Q: What does ML-r2SCAN give for a-SiO2–Al2O3–SrO (81.3 mol% SiO2, 9.9 mol% Al2O3, 8.8 mol% SrO) (remark: a learned potential made the glass)?
A: The E_form is -3.0 eV/atom.

Q: What does ML-r2SCAN give for Co2Y2O7 [R-3] (temp. 300 K)?
A: The κ_lat without phonon-isotope scattering is 5 W/mK.

Q: What does ML-HSE06 give for F on S's site in MoSeS [P-6m2] (remark: further charges may be stable)?
A: The (0/+1) charge transition level above the VBM is 0.4 eV.

Q: What does an ML model of the study of adsorption in HSE06+D4 (starting from r²SCAN's structures) give for the (20-21) surface of V2Fe3Ge [P63/mmc]?
A: The adsorption energy ΔE_H calculated with HSE06+D4 is -1.1 eV.

Q: What does ML-HSE06 give for B9CSb5O4 [P4/n]?
A: The estimated E_g is 1.2 eV.

Task: estimate the ML-r2SCAN result for the (110) facet of Ga2TlTi [P4/mmm].
Answer: WF 4.1 eV

Q: What does ML-r2SCAN give for SnAuAg6 [Pmm2]?
A: The B_0 is 103 GPa.

Task: estimate the ML-r2SCAN result for PtLaP [I41md].
Answer: bulk resistivity at room temperature 78 uOhm cm